Calculated results with some random noise added

- θ-Al2O3, migration of the La interstitial, q = +3: approximate r2SCAN migration energy barrier along the [0 1 0] direction 1.55 eV
- SiC (P63mc), Au migration by the interstitial mechanism, 4H, charge +1: approximate r2SCAN migration energy barrier Em parallel to the (0 0 1) plane 1.04 eV
- HfO2 (Pca21), Si migration by the vacancy mechanism, polar orthorhombic, on Hf's site, paired with a vacancy of Hf, charge -4: approximate r2SCAN migration energy barrier along the [1 0 0] direction 3.21 eV